Machine-learning estimates

According to ML-r²SCAN with hybrid band edges, an amorphous Nb0.9Ta0.1O2.5/InGaP2 stack (remark: a learned potential made the glass; this method failed a lab check) has an electron barrier height of 0.60 eV.

At the ML-r²SCAN with hybrid band edges level, an amorphous Ta2Zr2O9/InGaP2 stack (remark: a learned potential made the glass; this method failed a lab check) shows an electron barrier height of 1.35 eV.

At the ML-r²SCAN with hybrid band edges level, an amorphous Tm0.9Hf0.1O1.33N0.15/ML MoS2 stack (remark: a learned potential made the glass; this method failed a lab check; 4f levels left out) shows an electron barrier height of 3.09 eV.

According to ML-r²SCAN with hybrid band edges, an amorphous Nb0.7Si0.3O1.71N0.43/SiGe stack (remark: a learned potential made the glass; this method failed a lab check) has an electron barrier height of 0.49 eV.

At the ML-r²SCAN with hybrid band edges level, amorphous Al0.9Sr0.1O1.45 on GaSb (remark: a learned potential made the glass; this method failed a lab check) shows an electron barrier height of 2.34 eV.

According to ML-r²SCAN with hybrid band edges, an amorphous AlLuO3/ML WSe2 stack (remark: a learned potential made the glass; this method failed a lab check) has an electron barrier height of 2.04 eV.

At the ML-r²SCAN with hybrid band edges level, an amorphous Ti0.6Ga0.4O1.31Sr0.33/4H-SiC stack (remark: a learned potential made the glass; this method failed a lab check) shows an electron barrier height of 0.11 eV.

According to ML-r²SCAN with hybrid band edges, an amorphous Ho0.7Tm0.3Te1.5/4H-SiC stack (remark: a learned potential made the glass; this method failed a lab check; 4f levels left out) has an electron barrier height of 0.19 eV.

According to ML-r²SCAN with hybrid band edges, amorphous La0.8Sr0.2O1.4 on 4H-SiC (remark: a learned potential made the glass; this method failed a lab check) has an electron barrier height of -0.14 eV.

At the ML-r²SCAN with hybrid band edges level, an amorphous La2Si2O7/InP stack (remark: a learned potential made the glass; this method failed a lab check) shows an electron barrier height of 3.34 eV.

At the ML-r²SCAN with hybrid band edges level, an amorphous Ti0.6B0.4O1.8/GaN stack (remark: a learned potential made the glass; this method failed a lab check) shows an electron barrier height of 1.16 eV.

According to ML-r²SCAN with hybrid band edges, amorphous Lu0.7Si0.3O1.65 on monolayer MoS2 (remark: a learned potential made the glass; this method failed a lab check) has an electron barrier height of 3.10 eV.